# ML estimates for materials that may not exist (not calculations)

Calculations on Pt5Ga3 on c-BN(110) with ML-r2SCAN with HSE06 band edges (remark: this method failed a lab check) yield a hole Schottky barrier of 3.0 eV.